# Neural-network predictions for possibly hypothetical materials

PdCo2Ti5Zr2 [No. 127] | ML-DFT (r2SCAN) | plasma frequency 2.36 eV
Pt2B(0001) on top of hexagonal Si3N4(10-10) | ML-r2SCAN+rVV10 with HSE06 band edges (remark: this method failed a lab check) | electron barrier 4.21 eV
KBiTl2Br6 [No. 146] | ML-r2SCAN+rVV10 | mean electron effective mass 1.50 m_e
MoWSe2O2 [No. 6], temperature: 300 | ML-r2SCAN+rVV10 | mean lattice thermal conductivity with one isotope of each element at 300 K by the Boltzmann equation in r2SCAN 44 W/(m K)
V3Pd on amorphous ZrO2 | ML-DFT (r2SCAN) (remark: a learned potential made the glass; this method failed a lab check) | effective work function 4.07 eV
Ru [P63/mmc], dilute Hf solute | ML-DFT (r2SCAN) | heat of solution from its element -0.52 eV
non-crystalline Lu0.63B0.31Li0.06O1.44 | ML-r2SCAN with HSE06's shift (remark: a learned potential made the glass; this method failed a lab check) | predicted Tauc gap 5.69 eV
Cu3Au(111) on a HfO2(110) (polar orthorhombic hafnia type) substrate | ML-r2SCAN+rVV10 (remark: this method failed a lab check) | work of separation 1.31 J/m²
Ag5(PO4)S [P4/nmm], (001) surface | ML-DFT (r2SCAN) | surface energy 0.44 J/m2
NaPdTeAu6 [No. 163] | ML-DFT (r2SCAN) | formation energy -0.12 eV/atom
In0.25Al0.125Ga0.625As/In0.4375Al0.0625Ga0.5P heterostructure, strained to GaAs (110) | ML-HSE06 with spin–orbit coupling (remark: this method failed a lab check) | electron barrier from the first layer into the second 0.30 eV
La2SeO2 [Immm], (100) surface | ML-r2SCAN+rVV10 | surface energy 0.87 J/m2
RhZn5Ti4 [No. 83], Rh–Zn antisite pair, charge: 0 | ML-DFT (r2SCAN) | energy to exchange two nearby atoms 0.27 eV
ZnSe/Zn0.1875Mg0.8125S heterostructure, strained to Si0.5Ge0.5 (001) | ML-HSE06 with spin–orbit coupling (remark: this method failed a lab check) | electron barrier from the first layer into the second 0.43 eV
film of Tl3Mn on a-Al2O3 | ML-DFT (r2SCAN) (remark: a learned potential made the glass; this method failed a lab check) | effective work function 3.84 eV
Hg0.3125Zn0.6875Se/Hg0.125Cd0.875S heterostructure, strained to InP (001) | ML-HSE06 with spin–orbit coupling (remark: this method failed a lab check) | electron barrier from the first layer into the second -0.06 eV
GeS2 [No. 72] | ML-DFT (r2SCAN) | formation energy -0.38 eV/atom
ScPt(110) on top of SrMg2Sb2(0001) | ML-r2SCAN+rVV10 with HSE06 band edges (remark: this method failed a lab check) | electron barrier 0.49 eV
Pd3ZnAl5Y8Sr [No. 187] | ML-DFT (r2SCAN) | shear modulus 30.3 GPa
CoRbCs6Te3 [No. 12] | ML-vdW-DF-cx | formation energy -0.71 eV/atom
film of Fe3Nb on a-ZrO2 | ML-DFT (r2SCAN) (remark: a learned potential made the glass; this method failed a lab check) | effective work function 4.08 eV
non-crystalline Si0.36P0.31K0.19Nb0.14O1.94 | ML-r2SCAN+rVV10 (remark: a learned potential made the glass) | density 2.65 g/cm³
amorphous As12Si8Te80 | ML-r2SCAN+D3 (remark: a learned potential made the glass) | predicted gap without tail states 0.97 eV
LaRuSbO6 [P312] | ML-PBEsol+U | electronic permittivity 5.35